# Predictions of a model fitted to DFT

formula	space group	case	method	vacancy-induced change in total magnetic moment [μB]
Ca₃SbBr₃	Pma2	neutral Br vacancy (V(Br))	ML-r²SCAN+rVV10	0.969